Within ML-r2SCAN, KLi2VS4 (potassium lithium vanadium sulfide) in P212121 is found to have a high-frequency relative permittivity of 4.37.
a (110)-oriented Nb15Zn3In2Ag3Pd2 surface in P41 was studied in an ML model of the study of adsorption in HSE06 (starting from r2SCAN+rVV10's structures), where its adsorption energy E_ads of CO calculated with the HSE06 hybrid functional equals -2.79 eV.